Surrogate-model predictions

| Formula | Case | Method | Remark | Result |
|---|---|---|---|---|
| ferroelectric orthorhombic hafnia | complex of an oxygen vacancy and a substitutional arsenic impurity at the hafnium site | estimated HSE06 | shallow levels aren't counted | transition level above valence band (+1/-1) 3.89 eV |
| 4H-silicon carbide | complex of a vanadium interstitial and a substitutional titanium impurity at the carbon site | estimated HSE06 | shallow levels aren't counted | transition level above valence band (+2/+1) 1.46 eV |